Properties predicted by machine learning (not first-principles results):

Ta2Pd2C (space group P-3m1); ML-r2SCAN; Young's modulus: 187 GPa
Y2Mn3Fe3Si7 (space group I-4m2); ML-r2SCAN; elastic constant (C11): 260 GPa
LaAu4Zn3 (space group No. 166); ML-r2SCAN; universal anisotropy index: 1.25
SrZnPH (space group P4/nmm), Na on Sr's site; ML-r2SCAN with HSE06 band edges (remark: further charges may be stable); transition level below conduction band (0/-1): 1.56 eV
HfGeSe4 (space group No. 36); ML-r2SCAN+rVV10; elastic constant (C44): 14.1 GPa
CrFeGe4 (space group F-43c); ML-r2SCAN; permittivity at 633 nm (ε2): 26.7
Sr6Ca3Fe8Ni4 (space group No. 143); ML-r2SCAN; interband ε2 (5 eV): 2.82
MnRhP2 (space group Pmn21); ML-r2SCAN; highest plasma frequency: 2.95 eV